These calculated values have been blurred a little, so none is exact

approximate HSE06 gives a vacancy of N next to interstitial H in β-Si3N4 (remark: v_N–H_i(-4) may not be converged; at or just beyond a band edge in HSE06) a thermodynamic charge transition level (-3/-4) from the valence band of 6.3 eV. approximate HSE06 predicts that the O_As-Sn_Ga complex in zinc-blende GaAs has an energy of the +2/0 transition above the valence band top of 0.19 eV. approximate HSE06 predicts that C substituting for N with interstitial Ga as its nearest neighbour in wurtzite GaN in P63mc has a ε(+2/0) − E_V of 2.53 eV. approximate HSE06 gives scandium on the hafnium site next to zirconium at a hafnium site in HfO2 in Pca21 a +1/0 charge-state transition energy above the VBM of 0.5 eV. approximate HSE06 gives Hf on Al's site next to a vacancy of O in sapphire (Al2O3) a transition level above valence band (+1/0) of 5.15 eV. approximate HSE06 gives a single Cl atom replacing O adjacent to the Hf-on-Ga substitution in β-Ga2O3 (remark: the host may rearrange around Cl_O–Hf_Ga(0); at or just beyond a band edge in HSE06) a +2/0 level relative to the VBM of 3.95 eV. approximate HSE06 gives the 1NN complex of one Li atom in place of a host Al atom with Mg substituting for Al in wurtzite AlN an energy of the -1/-2 transition above the valence band top of 1.78 eV. approximate HSE06 gives O at an interstitial site in the first coordination shell of substitutional Zr on the La site in hexagonal La2O3 in P-3m1 a transition level for +1/-1 relative to the VBM of 1.74 eV. approximate HSE06 gives substitutional F on the O sublattice beside a F atom occupying an O site in quartz-type GeO2 a 0/-2 ionization level above the VBM of 5.55 eV. approximate HSE06 predicts that a complex of Zn substituting for Si and B substituting for Si at nearest-neighbour separation in diamond cubic Si in Fd-3m (remark: at or just beyond a band edge in HSE06) has a -2/-3 ionization level above the VBM of 0.55 eV. approximate HSE06 gives O at a P site next to a V_Ga vacancy in 3C-GaP a position of the -1/-2 level above the VBM of 1.18 eV. approximate HSE06 gives Ga on Si's site next to vanadium (V, which isn't a vacancy) on Si's site in 4H-SiC in P63mc a (−1/−2) CTL above the VBM of 2.63 eV. approximate HSE06 predicts that P on Si's site next to a vacancy of Si in ZrSiO4 in I41/amd (remark: P_Si–v_Si can rearrange into a lower defect) has a ε(0/-3) referenced to the valence band edge of 2.83 eV. approximate HSE06 predicts that the Ti-on-Zr substitution adjacent to Mg at a site normally held by Zr in monoclinic ZrO2 has an energy of the 0/-2 transition above the valence band top of 1.63 eV. approximate HSE06 gives O on the P site paired with a vacancy on the In site in zinc-blende InP (remark: O_P–v_In can rearrange into a lower defect) a transition level above valence band (-1/-2) of 0.78 eV. approximate HSE06 gives La on Ca's site next to a vacancy of Ca in fluorite CaF2 (remark: the host may rearrange around La_Ca–v_Ca(+2); a lower state of La_Ca–v_Ca(+2) may be missing; the host may rearrange around La_Ca–v_Ca(+1)) a transition level above valence band (+2/+1) of 0.51 eV. approximate HSE06 gives the nearest-neighbour pair of an empty O lattice site and a single Sc atom replacing Mg in rock-salt MgO a +3/+2 level relative to the VBM of 1.6 eV.